an ML model of a dielectric-dependent hybrid+SOC predicts that β-Al₀.₂₅In₀.₂₅Ga₁.₅O₃/β-Ga₁.₅Al₀.₅O₃, pseudomorphic on β-Al₀.₂₅In₀.₂₅Ga₁.₅O₃(001) (remark: this method failed a lab check) has an electron barrier from the first layer into the second of 0.32 eV.

ML-r²SCAN+rVV10 with HSE06 band edges gives the Pd(111)/1L-PtS₂ junction (remark: this method failed a lab check) an electron barrier of 1.26 eV.

ML-r²SCAN and r²SCAN+rVV10 gives C₂₆H₂₄N₆O₈ (P1̄, No. 2) an electronic permittivity of 3.08.

ML-r²SCAN gives an amorphous SiO₂/HfO₂ stack with an oxide layer whose cations are 75% niobium and 25% cesium (remark: a learned potential made the glass; this method failed a lab check; the HfO2 is largely crystalline) a threshold shift of -0.782 V.

ML-r²SCAN with HSE06 band edges gives the point defect Al(Si) in Mg₂SiO₄ (Pnma, No. 62) (remark: further charges may be stable) a transition level above valence band (0/-1) of 2.05 eV.

ML-r²SCAN predicts that TiNi₅Te (P4/mmm, No. 123) has a formation energy of -0.21 eV per atom.

ML-r²SCAN gives Ti3W2B4C3 (P-6m2) a predicted band gap of 0.00 eV.

an ML model of a dielectric-dependent hybrid+SOC gives CaGe₀.₅Sn₀.₅O₃/BiSc₀.₇₅Al₀.₂₅O₃, pseudomorphic on Sr₀.₅Pb₀.₅Hf₀.₇₅Ti₀.₂₅O₃(001) (remark: this method failed a lab check) an electron barrier from the first layer into the second of 0.65 eV.

ML-PBE0 predicts that SrHf₁₅O₃₁ (P1, No. 1) has a formation energy of -3.62 eV per atom.

ML-RPBE predicts that the (110) surface plane of PtIrGa₃ (Cmcm, No. 63) has an adsorption energy of OH by RPBE of -0.08 eV.

ML-r²SCAN gives LiLu₂PS₂ (P3̄m1, No. 164) a predicted band gap of 0.67 eV.

ML-r²SCAN gives amorphous Ga79Mg21 oxynitride with 38% N (remark: a learned potential made the glass) a formation energy of -1.72 eV/atom.